Rough figures, taken from calculations and perturbed at random

With approximate DFT-HSE06, we obtain for Nb on Hf's site next to Si on Hf's site in monoclinic HfO2 (space group P21/c) a transition level above valence band (0/-1) of 4.69 eV.
With approximate DFT-HSE06, we obtain for a vacancy of O next to a vacancy of O in rutile TiO2 (space group P42/mnm) (remark: sensitive to the host's soft mode) a binding energy (positive if they attract) (between neutral defects) of -0.33 eV.
With approximate DFT-HSE06, we obtain for Au migration by the interstitial mechanism in ZnO (space group P63mc) (wurtzite, charge +1) a migration barrier (in all three dimensions) of 1.22 eV.
With approximate DFT-HSE06, we obtain for Mn_i migration in rutile GeO2 (singly positive, unpaired electrons: 4) (remark: At the lowest form or the saddle a carrier is only weakly bound, and spreads over much of the supercell) a migration barrier (along [0 0 1]) of 0.88 eV.
Calculations on Nb on Zr's site next to Si on Zr's site in monoclinic ZrO2 (space group P21/c) with approximate DFT-HSE06 yield a transition level above valence band (+2/+1) of 0.67 eV.
With approximate DFT-r2SCAN, we obtain for Hf_i migration in θ-Al2O3 (net charge +4) (remark: The lowest form distorts the whole of the smaller supercell, so paths through it had only the larger one's lighter search; In r2SCAN a form with the displaced host atom further from the guest, or the host further rearranged, lies up to 0.3 eV below the lowest compact form) a migration barrier (along [0 1 0]) of 2.01 eV.
Calculations on a P atom occupying a N lattice site in GaN with approximate DFT-HSE06 yield a transition level above valence band (+1/0) of 0.4 eV.
With approximate DFT-HSE06, we obtain for the vacancy–C complex (Vac_N–C_N) in β-Si3N4 (space group P63/m) a transition level above valence band (-1/-2) of 3.34 eV.
With approximate DFT-HSE06, we obtain for a vacancy of Te next to interstitial H in zinc-blende CdTe (space group F-43m) a transition level above valence band (+1/-1) of 1.59 eV.
Calculations on the S–B complex (S_C–B_Si) in 4H-SiC (space group P63mc) with approximate DFT-HSE06 yield a binding energy (positive if they attract) (between neutral defects) of 3.81 eV.
With approximate DFT-HSE06, we obtain for the Sn–S complex (Sn_Si–S_Si) in Si a transition level above valence band (+2/+1) of 0.52 eV.
Calculations on C on N's site next to Si on B's site in h-BN (space group P63/mmc) with approximate DFT-HSE06 yield a transition level above valence band (+1/0) of 1.78 eV.
Calculations on Se migration by the vacancy mechanism in GaP (space group F-43m) (zinc-blende, on P's site, paired with a vacancy of P, charge -2) with approximate DFT-HSE06 yield a migration barrier (in all three dimensions) of 3.5 eV.
Calculations on the vacancy–Zr complex (Vac_O–Zr_Sc) in bixbyite Sc2O3 with approximate DFT-HSE06 yield a transition level above valence band (-1/-2) of 5.86 eV.
With approximate DFT-HSE06, we obtain for As on Ga's site next to Si on Ga's site in zinc-blende GaAs (space group F-43m) a binding energy (positive if they attract) (Fermi level at the valence band's top) of -0.7 eV.
With approximate DFT-r2SCAN, we obtain for Cl migration by the interstitial mechanism in InP (space group F-43m) (zinc-blende, charge +1) a migration barrier (in all three dimensions) of 1.39 eV.